orthorhombic BiSc₃O₆ (space group Pbcm, No. 57), (010) surface plane, from the bulk band edges by ML-r2SCAN → valence band maximum below the vacuum level 5.42 eV